- TmSc3O6 (Pnma): ML-r2SCAN with spin–orbit coupling (remark: 4f levels left out) r2SCAN-calculated gap including spin-orbit effects 4.0 eV
- Cs2S (Fm-3m): ML-r2SCAN with spin–orbit coupling r2SCAN-calculated gap including spin-orbit effects 2.4 eV
- Ba3TeO5Br2 (Cmcm, No. 63): ML-r2SCAN with spin–orbit coupling r2SCAN-calculated gap including spin-orbit effects 3.6 eV
- Mg3Be9Zn4Te12Se4 (P-1): ML-r2SCAN with spin–orbit coupling r2SCAN-calculated gap including spin-orbit effects 2.1 eV
- Y3ScTi3O12 (Pc, No. 7): ML-r2SCAN with spin–orbit coupling r2SCAN-calculated gap including spin-orbit effects 3.4 eV
- FrBiBe2F8 (P1, No. 1): ML-r2SCAN with spin–orbit coupling r2SCAN-calculated gap including spin-orbit effects 5.0 eV
- AgCSO3F3 (R-3, No. 148): ML-r2SCAN with spin–orbit coupling r2SCAN-calculated gap including spin-orbit effects 3.3 eV
- KNaPdTe2 (Cmc2_1, No. 36): ML-r2SCAN with spin–orbit coupling r2SCAN-calculated gap including spin-orbit effects 0.6 eV